At the ML-HSEsol level, InAl4Sb5 (space group I-4) shows an electronic permittivity of 10.6.
According to ML-r2SCAN meta-GGA, thallium(III) selenide (space group Pnma) has an electronic permittivity by r2SCAN of 13.0.
At the ML-r2SCAN meta-GGA level, Li2HgGe2O6 (space group C222_1) shows an electronic permittivity of 3.41.
According to ML-PBE0, Sr3Ac2O6 (space group I4/mmm) has an electronic permittivity of 3.36.
At the ML-HSE06 hybrid DFT level, Ir2Pt3P10 (space group P2_1/c) shows an electronic permittivity of 15.3.
According to ML-r2SCAN meta-GGA, MgSi2Fe2O8 (space group C2/m) has an electronic permittivity of 3.67.
At the ML-r2SCAN meta-GGA level, Si2Sn12GeTe12Se5 (space group P21212) shows an electronic permittivity by r2SCAN of 16.4.
According to ML-r2SCAN meta-GGA, potassium iodate (space group R3m) has an electronic permittivity of 3.31.
According to ML-r2SCAN meta-GGA, K15Y2InO12 (space group Pmmn) has an electronic permittivity of 2.81.
According to ML-r2SCAN meta-GGA, Rb3Ag3B2O6 (space group C2/m) has an electronic permittivity by r2SCAN of 3.19.
At the ML-HSE06 hybrid DFT level, Mn2Al3GaSe2S6 (space group C2) shows an electronic permittivity of 4.98.
According to ML-r2SCAN and r2SCAN+rVV10, Bi2TeSe2 (space group R3m) has an electronic permittivity of 18.4.
At the ML-r2SCAN meta-GGA level, Nd28C2O41 (space group P-3) shows an electronic permittivity by r2SCAN of 4.14.
At the ML-HSE06 hybrid DFT level, LiAgRhF5 (space group C2/c) shows an electronic permittivity of 2.69.
According to ML-PBEsol+U, dicalcium cuprate (space group Immm) has an electronic permittivity of 6.18.
According to ML-r2SCAN meta-GGA, BeZn4Te5 (space group P3m1) has an electronic permittivity by r2SCAN of 7.46.